3C-SiC (110)–ErPt3 interface by ML-r2SCAN with HSE06 band edges (remark: this method failed a lab check; 4f levels left out) → barrier height Φ_Bn 0.64 eV
AlGaN2 (10-10)–PtAl2 interface by ML-r2SCAN with HSE06 band edges (remark: this method failed a lab check) → barrier height Φ_Bn 1.92 eV
ZrCr2 on Ge(111) by ML-r2SCAN with HSE06 band edges (remark: this method failed a lab check) → barrier height Φ_Bn 0.45 eV
BP (110)–AuCu interface by ML-r2SCAN with HSE06 band edges (remark: this method failed a lab check) → barrier height Φ_Bn 1.25 eV